compound, space group, theory, Abbe number V_d
PrAlIn₂O₆, R3, ML-r²SCAN+U shifted to the HSE06 gap, 34.6
Nb₂PrLaO₈, I4̄, ML-r²SCAN shifted to the HSE06 gap, 36.4
CuRb₂IF₃, Aea2, ML-r²SCAN shifted to the HSE06 gap, 13.0
RbGaCl3, P21/c, ML-r²SCAN+rVV10 shifted to the HSE06 gap, 33.2
MgTbK₇Br₁₂, R3̄c, ML-r²SCAN+rVV10 shifted to the HSE06 gap, 35.6
GaRb₂As₃O₁₀, P2₁/c, ML-r²SCAN shifted to the HSE06 gap, 50.6
Si₂H₄NaO₅P, P2₁/c, ML-r²SCAN+rVV10 shifted to the HSE06 gap, 74
PdBF₅, P4/n, ML-r²SCAN shifted to the HSE06 gap, 12.3
Hg₃SrCl₈, R3̄m, ML-r²SCAN+rVV10 shifted to the HSE06 gap, 26.4
SrBi₂F₈, C2/m, ML-r²SCAN+U+rVV10 shifted to the HSE06 gap, 43.8
BaSr₃Cu₈Ga₈O₂₄, P222, ML-r²SCAN shifted to the HSE06 gap, 19.0
C₉H₁₀O₂, P2₁, ML-r²SCAN+rVV10 shifted to the HSE06 gap, 29.4
Sn₃K₂AsF₁₇, C2/c, ML-r²SCAN shifted to the HSE06 gap, 56.5
YB2O4F, P32, ML-r²SCAN shifted to the HSE06 gap, 79
Si₇H₁₂O₂, P2₁, ML-r²SCAN+rVV10 shifted to the HSE06 gap, 22.5
CaSbO₂Br, P2₁/m, ML-r²SCAN shifted to the HSE06 gap, 24.9
Mo₂VMnGdRbO₁₁, Pbcn, ML-r²SCAN shifted to the HSE06 gap, 14.1
CoRbKPCO₇, P2₁/m, ML-r²SCAN+U shifted to the HSE06 gap, 52.2
Lu4Ti3O12, P-1, ML-r²SCAN shifted to the HSE06 gap, 30.6
MgCs₄Br₆, R3̄c, ML-r²SCAN+rVV10 shifted to the HSE06 gap, 37.2
C₂H₅N₂F, Cmc2₁, ML-r²SCAN+rVV10 shifted to the HSE06 gap, 61.5
CsYSeO₃Cl₂, P2₁/c, ML-r²SCAN+rVV10 shifted to the HSE06 gap, 43.1
Ba₄N₂ICl, Pa3̄, ML-r²SCAN+rVV10 shifted to the HSE06 gap, 9.4
strontium tetrafluoroborate (Sr(BF₄)₂), C2/m, ML-r²SCAN shifted to the HSE06 gap, 130